Surrogate-model predictions

Compound; Symmetry; Case; Functional; Result
wurtzite BeO; P63mc; interstitial Na atom in the first coordination shell of the Cl_O substitutional defect; ML-HSE06; fixed-charge binding energy (q = 0) 2.04 eV
monoclinic HfO2; -; S occupying one O site paired with Na on the Hf sublattice at nearest-neighbour distance; estimated HSE06; binding energy (positive if they attract) (Fermi level at mid-gap) 1.02 eV
theta-Al2O3; -; Cd on the Al sublattice in the first coordination shell of Mn at an interstitial site; estimated HSE06; binding energy of the pair in charge state 0 0.87 eV
zinc-blende GaP; F-43m; 1NN complex of the O-on-P substitution with C at a site normally held by P; ML-estimated HSE06; binding energy (positive if they attract) (C_P(-1) + O_P(-1) → C_P–O_P(-2)) -0.15 eV
rock-salt MgO; -; complex of an In_Mg substitution and Y substituting for Mg; estimated HSE06; binding energy of the neutral pair 0.47 eV
anatase TiO2; I41/amd; F on O's site next to Zn on Ti's site; ML-estimated HSE06; defect-pair binding energy for F_O(+1) + Zn_Ti(0) → F_O–Zn_Ti(+1) 0.34 eV
zinc-blende Si0.5Ge0.5; -; Nb on the Ge site neighboring vanadium on the Ge site, chemically ordered alloy; estimated DFT-HSE06; binding energy (positive if they attract) (Nb_Ge(+1) + vanadium_Ge(+1) → Nb_Ge–vanadium_Ge(+2)) -0.11 eV
C; Fd-3m; As on C's site next to Sb on C's site; surrogate HSE06; binding energy at E_F = mid-gap -3.7 eV
3C-SiC; -; P on Si's site next to Zn on C's site; surrogate HSE06; defect-pair binding energy for P_Si(+1) + Zn_C(+1) → P_Si–Zn_C(+2) 0.45 eV
zinc-blende CdTe; F-43m; vacancy on the Cd sublattice and interstitial Be on neighbouring sites; surrogate HSE06; binding energy of the neutral pair 3.78 eV
cubic Y2O3; Ia-3; nearest-neighbor pair of a Li atom at an interstitial site and C at an O site; surrogate HSE06; binding energy for C_O(+6) + Li_i(+1) → C_O–Li_i(+7) -1.34 eV
crystalline InGaZnO4, with Ga and Zn ordered in rows; -; Ca on Ga's site next to Cd on Zn's site; ML-HSE06; binding energy of the neutral pair 0.13 eV
monoclinic ZrO2; P21/c; nearest-neighbor pair of a N interstitial and substitutional S on the O sublattice; surrogate HSE06; association energy for S_O(+2) + N_i(+3) → S_O–N_i(+5) 0.42 eV
hexagonal La2O3; -; Ta in place of one La atom beside substitutional C on the La sublattice; ML-estimated HSE06; complex binding energy for total charge +3 0.79 eV
α-quartz SiO2; P3221; Nb at a Si site paired with S in place of one O atom; ML-predicted HSE06; binding energy for Nb_Si(-1) + S_O(0) → Nb_Si–S_O(-1) 0.97 eV
wurtzite GaN; -; Nb_Ga-V_Ga complex; estimated HSE06; neutral binding energy 4.36 eV
fluorite CeO2; -; zirconium on the cerium site paired with a vacancy on the oxygen site; estimated HSE06; charge-neutral pair binding energy -0.22 eV
wurtzite AlN; P63mc; nearest-neighbor pair of interstitial Cr and B at an Al site; surrogate HSE06; E_B (neutral) 1.26 eV
silicon; -; Sn on Si's site next to interstitial Mn; ML-predicted HSE06; charge-conserving binding energy for Sn_Si(0) + Mn_i(+2) → Sn_Si–Mn_i(+2) 0.1 eV
CuAu-I ordered InGaAs2; -; substitutional P on the In sublattice paired with Y on the In site, an ordered alloy; ML-HSE06; defect-pair binding energy for P_In(+1) + Y_In(0) → P_In–Y_In(+1) 0.18 eV
zinc-blende GaAs; -; Te atom occupying an As site paired with an extra, interstitial O atom; ML-predicted HSE06; reaction energy gain for Te_As(+1) + O_i(0) → Te_As–O_i(+1) 0.05 eV
zircon-type HfSiO4; -; nearest-neighbour pair of an extra C atom between lattice sites and Al substituting for Si; estimated HSE06; energy gain upon Al_Si(-1) + C_i(-2) → Al_Si–C_i(-3) -0.66 eV
h-BN; -; 1NN complex of the Na interstitial with an extra Li atom between lattice sites; surrogate HSE06; energy gain upon Li_i(-1) + Na_i(+1) → Li_i–Na_i(0) 2.46 eV
β-Si3N4; -; nearest-neighbor pair of a sulfur atom occupying a nitrogen site and an aluminum atom occupying a silicon site; estimated HSE06; association energy for Al_Si(-1) + S_N(-1) → Al_Si–S_N(-2) -0.37 eV
c-In2O3; -; complex of a Se_O substitution and yttrium on the indium site; estimated HSE06; binding energy (positive if they attract) (Se_O(+2) + Y_In(0) → Se_O–Y_In(+2)) 0.06 eV
Si2N2O; Cmc21; Ga_Si-Ni_Si pair; ML-HSE06; binding energy (positive if they attract) (Ga_Si(0) + Ni_Si(0) → Ga_Si–Ni_Si(0)) 0.52 eV
beta-Ga2O3; C2/m; complex of niobium at a gallium site and substitutional zinc on the gallium sublattice; ML-estimated HSE06; binding energy (positive if they attract) (Nb_Ga(+2) + Zn_Ga(-1) → Nb_Ga–Zn_Ga(+1)) 1.07 eV
rhombohedral perovskite LaAlO3; -; nearest-neighbor pair of a N_O substitution and a B_La substitution; estimated HSE06; defect-pair binding energy for B_La(0) + N_O(0) → B_La–N_O(0) 0.64 eV
rutile SnO2; P42/mnm; Mg_Sn substitution next to a Se_O substitution; ML-estimated HSE06; charge-conserving binding energy for Mg_Sn(-2) + Se_O(0) → Mg_Sn–Se_O(-2) 0.42 eV
germanium; -; C interstitial beside an In atom occupying a Ge site; ML-estimated HSE06; binding energy (positive if they attract) (In_Ge(-1) + C_i(+1) → In_Ge–C_i(0)) 0.76 eV
fluorite CaF2; -; In on the Ca site next to Na substituting for Ca; ML-HSE06; association energy for In_Ca(+1) + Na_Ca(-1) → In_Ca–Na_Ca(0) 0.53 eV
2H-WSe2; P63/mmc; nearest-neighbor pair of a F atom occupying a Se site and a C atom occupying a Se site; ML-HSE06; binding energy (positive if they attract) (between neutral defects) 1.11 eV